Machine-learning estimates, not calculations

ScSi(111) [Cmcm]/Zn2SnO4(100) [Imma] [spinel (110)] junction; ML-predicted r2SCAN+rVV10 (remark: this method failed a lab check: work of separation); work of separation: 2.43 J/m²
Zr(10-11) [P6_3/mmc]/CsF(110) [Fm-3m] junction; ML-predicted r2SCAN+rVV10 (remark: this method failed a lab check: work of separation); work of separation: 1.24 J/m²
Si(100) [Fd-3m]/SiSe2(110) [Ibam] junction; ML-predicted r2SCAN+rVV10; work of separation: 0.38 J/m²
FeNi3(100) [Pm-3m]/Bi2Ir2O7(100) [Fd-3m] junction; ML-predicted r2SCAN+rVV10; work of separation: 2.46 J/m²
NiSi(001) [Pnma]/Co2Si(100) [Pnma] junction; ML-predicted r2SCAN+rVV10; work of separation: 4.29 J/m²
Hf(10-11) [P6_3/mmc]/ThRh3(110) [Pm-3m] junction; ML-predicted r2SCAN+rVV10; work of separation: 5.65 J/m²
LiTl(100) [Pm-3m]/Hf3Al3C5(0001) [P6_3/mmc] junction; ML-predicted r2SCAN+rVV10; work of separation: 1.76 J/m²
Ba2BiSbO6(11-20) [R-3]/Cs2SnCl6(110) [Fm-3m] junction; ML-predicted r2SCAN+rVV10; work of separation: 0.22 J/m²
ZnO(11-20) [P6_3mc]/CaZn2P2(10-11) [P-3m1] junction; ML-predicted r2SCAN+rVV10; work of separation: 1.25 J/m²
SrMg(111) [Pm-3m]/CoSi(111) [P2_13] junction; ML-predicted r2SCAN+rVV10; work of separation: 2.97 J/m²
PdCoO2(01-15) [R-3m]/ZrTe3(001) [P2_1/m] junction; ML-predicted r2SCAN+rVV10; work of separation: 1.3 J/m²
I-42d ZnSnAs2(110) on Cc Cu2SiS3(010); ML-predicted r2SCAN+rVV10; work of separation: 0.49 J/m²
Pd3S(111) [Cmcm]/NiB(010) [Cmcm] junction; ML-predicted r2SCAN+rVV10; work of separation: 3.33 J/m²
PaIr3(100) [Pm-3m]/ThTe(110) [Pm-3m] junction; ML-predicted r2SCAN+rVV10; work of separation: 3.75 J/m²
F-43m ZnS(110) on P-3m1 Ge2Sb2Te5(0001); ML-predicted r2SCAN+rVV10; work of separation: 0.27 J/m²
ThRh3(100) [Pm-3m]/KMgF3(100) [Pm-3m] junction; ML-predicted r2SCAN+rVV10 (remark: this method failed a lab check: work of separation); work of separation: 1.09 J/m²